Machine-learning estimates, not calculations

cubic V3Si (100) on cubic LaPt2 (110) / estimated r²SCAN+rVV10 / work of separation 3.2 J m-2
Pm-3m TbHg(100) on I4/mmm Sr2TiO4(001) / estimated r²SCAN+rVV10 (remark: this method failed a lab check: work of separation) / work of separation 1.4 J m-2
orthorhombic Sr3As4 (110) on tetragonal CdSnAs2 (100) / estimated r²SCAN+rVV10 / work of separation 0.9 J m-2
hexagonal SrPd5 (10-10) on cubic RbF (100) / estimated r²SCAN+rVV10 (remark: this method failed a lab check: work of separation) / work of separation 0.5 J m-2